Estimates, from a fitted model

<!-- Cd2Ge ML-estimated elastic constant C44: 26.0 gigapascals -->